# Machine-learning estimates for known or invented materials

| Compound | Symmetry | Functional | Elastic constant (C13) [GPa] |
|---|---|---|---|
| Se20H20N2O8Ga | P-1 | ML-r2SCAN+rVV10 | 12 |